Rough figures, taken from calculations and perturbed at random

When O_i in rock-salt ZrN is calculated with approximate r2SCAN, the activation energy for migration (in all three dimensions) is 2.82 eV.